Formula & Functional & Schottky barrier Φ$_{n}$ [eV] \\
\hline
Os(0001) on BiOCl(001) (matlockite structure) & ML-r²SCAN+rVV10 with HSE06 band edges & 0.1 \\
Au(001) on TiO2-terminated SrTiO$_{3}$(001) & ML-r²SCAN+rVV10 with HSE06 band edges & 0.7 \\
Cu$_{3}$Au(111) on Li$_{2}$SiO$_{3}$(100) & ML-r²SCAN+rVV10 with HSE06 band edges & 3.7 \\
Sn(100) on β-silicon nitride-type Si$_{3}$N$_{4}$(10$\bar{1}$0) & ML-r²SCAN+rVV10 with HSE06 band edges & 3.5 \\